Estimated by a model fitted to DFT

At the ML-DFT-HSE06 level, H_i-F_P in zinc-blende indium(III) phosphide [#216] shows a binding energy ((F_P–H_i)^{3+} formed from F_P^{2+} + H_i^{+}, positive = bound) of 0.13 eV. At the surrogate DFT-HSE06 level, S_O-Hf_Sn in tetragonal rutile stannic oxide shows a binding energy (n-type limit, EF = Ec, positive = bound) of -0.13 eV.